Estimated by a model fitted to DFT

According to ML-estimated HSE06, Al on Si's site next to a vacancy of Si in alpha-quartz SiO2 [P3221] has a binding energy (positive if they attract) (Al_Si(-1) + v_Si(-3) → Al_Si–v_Si(-4)) of -1.33 eV.

At the ML-HSE06 level, a defect pair of hafnium-site zirconium and hafnium-site aluminum in HfSiO4 [I4_1/amd] shows a binding energy (positive if they attract) (Al_Hf(-1) + Zr_Hf(0) → Al_Hf–Zr_Hf(-1)) of 0.04 eV.

According to estimated HSE06, a defect pair of nitrogen-site oxygen and boron-site lutetium in BN [F-43m] has a binding energy (positive if they attract) (Lu_B(0) + O_N(+1) → Lu_B–O_N(+1)) of 1.28 eV.

According to estimated HSE06, a defect pair of an oxygen interstitial and chromium at an interstitial site in corundum (Al2O3) has a binding energy (positive if they attract) (Fermi level at the valence band's top) of -0.83 eV.

According to ML-estimated HSE06, Cl on Te's site next to Mo on Cd's site in zinc-blende CdTe [F-43m] has a binding energy (positive if they attract) (Fermi level at the conduction band's bottom) of 0.37 eV.

According to estimated HSE06, a defect pair of lanthanum-site titanium and lanthanum-site silicon in hexagonal La2O3 [P-3m1] has a binding energy (positive if they attract) (Fermi level at mid-gap) of 0.38 eV.

At the ML-estimated HSE06 level, a defect pair of zinc-site indium and selenium-site arsenic in zincblende ZnSe [F-43m] shows a binding energy (positive if they attract) (between neutral defects) of 2.64 eV.

At the surrogate HSE06 level, N on Se's site next to P on Se's site in 2H-WSe2 [P63/mmc] shows a binding energy (positive if they attract) (between neutral defects) of 0.37 eV.

At the estimated HSE06 level, a defect pair of zirconium-site niobium and zirconium-site niobium in baddeleyite (ZrO2) shows a binding energy (positive if they attract) (between neutral defects) of 0.12 eV.

According to surrogate HSE06, a defect pair of zinc-site magnesium and zinc-site lutetium in InGaZnO4 [P2/m] (ordered alloy phase) has a binding energy (positive if they attract) (Fermi level at mid-gap) of 0.05 eV.

At the estimated HSE06 level, F on O's site next to interstitial Na in β-Ga2O3 [C2/m] shows a binding energy (positive if they attract) (F_O(+1) + Na_i(+1) → F_O–Na_i(+2)) of -0.38 eV.

At the estimated HSE06 level, a defect pair of sodium at an interstitial site and cobalt at an interstitial site in α-GaN shows a binding energy (positive if they attract) (between neutral defects) of -0.16 eV.

According to ML-estimated HSE06, a defect pair of silicon-site zinc and silicon-site lanthanum in β-Si3N4 has a binding energy (positive if they attract) (La_Si(0) + Zn_Si(-1) → La_Si–Zn_Si(-1)) of 0.83 eV.

At the estimated HSE06 level, a defect pair of zinc-site nickel and zinc-site germanium in wurtzite ZnO [P6_3mc] shows a binding energy (positive if they attract) (between neutral defects) of 0.14 eV.

According to ML-predicted HSE06, a defect pair of lithium at an interstitial site and silicon-site indium in 4H-SiC has a binding energy (positive if they attract) (In_Si(-1) + Li_i(+1) → In_Si–Li_i(0)) of 0.78 eV.

According to surrogate HSE06, a defect pair of nitrogen at an interstitial site and a substitutional lanthanum impurity in diamond-cubic Ge has a binding energy (positive if they attract) (La_Ge(-1) + N_i(+1) → La_Ge–N_i(0)) of 1.11 eV.

At the ML-HSE06 level, a defect pair of lithium at an interstitial site and a sulfur vacancy in 2H-MoS2 [P6_3/mmc] shows a binding energy (positive if they attract) (between neutral defects) of 1.41 eV.

At the ML-HSE06 level, a defect pair of oxygen-site selenium and tin-site calcium in rutile SnO2 shows a binding energy (positive if they attract) (Fermi level at the valence band's top) of 3.92 eV.

According to ML-estimated HSE06, a defect pair of aluminum-site titanium and nitrogen-site iodine in wurtzite AlN [P6_3mc] has a binding energy (positive if they attract) (I_N(+2) + Ti_Al(+1) → I_N–Ti_Al(+3)) of -0.85 eV.

According to ML-estimated HSE06, a defect pair of indium-site silicon and indium-site copper in zincblende InP has a binding energy (positive if they attract) (Cu_In(-2) + Si_In(+1) → Cu_In–Si_In(-1)) of 0.59 eV.

According to estimated HSE06, a defect pair of potassium at an interstitial site and a substitutional gallium impurity in diamond cubic Si has a binding energy (positive if they attract) (Fermi level at mid-gap) of 0.6 eV.

At the ML-estimated HSE06 level, Sb on Zr's site next to Ti on Si's site in ZrSiO4 [I41/amd] shows a binding energy (positive if they attract) (Sb_Zr(-1) + Ti_Si(0) → Sb_Zr–Ti_Si(-1)) of 0.35 eV.

According to ML-estimated HSE06, a defect pair of nickel at an interstitial site and lithium at an interstitial site in zincblende GaAs [F-43m] has a binding energy (positive if they attract) (Li_i(+1) + Ni_i(0) → Li_i–Ni_i(+1)) of 0.14 eV.

According to ML-HSE06, a defect pair of sodium at an interstitial site and hafnium-site tungsten in HfZrO4 [Pc] (ordered alloy phase) has a binding energy (positive if they attract) (Fermi level at the conduction band's bottom) of 1.07 eV.

At the ML-predicted HSE06 level, Zr on Ti's site next to interstitial Ni in anatase TiO2 [I41/amd] shows a binding energy (positive if they attract) (between neutral defects) of 0.02 eV.

According to ML-HSE06, a defect pair of cerium-site antimony and cerium-site iron in ceria (CeO2) has a binding energy (positive if they attract) (between neutral defects) of 1.69 eV.

According to ML-predicted HSE06, Al on Ga's site next to Si on Ga's site in zinc-blende GaP [F-43m] has a binding energy (positive if they attract) (Fermi level at mid-gap) of 0 eV.

At the ML-predicted HSE06 level, the platinum–vacancy pair in C [Fd-3m] shows a binding energy (positive if they attract) (Pt_C(-1) + v_C(-1) → Pt_C–v_C(-2)) of 8.16 eV.

According to estimated HSE06, interstitial F next to interstitial N in monoclinic HfO2 [P21/c] has a binding energy (positive if they attract) (F_i(-1) + N_i(-1) → F_i–N_i(-2)) of 0.18 eV.

At the ML-predicted HSE06 level, a defect pair of magnesium-site phosphorus and magnesium-site hafnium in rocksalt MgO shows a binding energy (positive if they attract) (Fermi level at mid-gap) of -0.21 eV.

According to ML-predicted HSE06, a defect pair of oxygen at an interstitial site and tungsten-site scandium in 2H-WS2 has a binding energy (positive if they attract) (between neutral defects) of 0.73 eV.

At the surrogate HSE06 level, Ti on Ge's site next to interstitial Fe in rutile GeO2 [P42/mnm] shows a binding energy (positive if they attract) (Fermi level at mid-gap) of 0.24 eV.